Q: What does ML-r²SCAN give for YOH [P21/c] (300 K)?
A: The isotopically pure lattice thermal conductivity is 20.1 W/(m K).

Task: estimate the ML-RPBE result for a Cu3C(1 0 1) slab [I4/mmm].
Answer: adsorption energy of Cl by RPBE -0.92 eV

Q: What does ML-r2SCAN+rVV10 give for amorphous Si66Zr19La15 oxynitride with 58% N (remark: a learned potential made the glass)?
A: The formation energy is -2.08 eV/atom.

Task: estimate the ML-r²SCAN result for amorphous La59Si29Sr8Ti4 oxide (remark: a learned potential made the glass).
Answer: formation energy -3.47 eV/atom

Task: estimate the ML-HSE06, on the structure from r2SCAN+U result for ZrMnO4 [P2/c].
Answer: electronic permittivity 6.06

Task: estimate the ML-HSE06 result for a Li2SrCrN3(1 2 0) slab [Pbca] (from the bulk band edges).
Answer: ionization potential 3.37 eV

Task: estimate the ML-r²SCAN result for K2PbIn2O6 [Cmcm] (300 K).
Answer: isotopically pure lattice thermal conductivity 5.1 W/(m K)

Q: What does ML-r2SCAN+rVV10 give for Fm-3m BaS(100) on P-4m2 CdZnTe2(100) [zincblende (110)] (remark: this method failed a lab check)?
A: The work of separation is 0.38 J/m².

Task: estimate the ML-r²SCAN result for a Bi3O4Br(1 1 -1) slab [P2/c] (from the bulk band edges).
Answer: ionization potential 6.01 eV

Q: What does ML-r2SCAN+rVV10 give for orthorhombic ZnSb(100) on top of rhombohedral LaAlO3(10-14) (remark: this method failed a lab check)?
A: The work of separation is 0.71 J/m².

Q: What does ML-r²SCAN give for Hf5Mn4Rh [P4/mmm]?
A: The formation energy is -0.21 eV per atom.

Task: estimate the ML-r²SCAN result for YCu4Zn [P-6m2].
Answer: estimated band gap 0.00 eV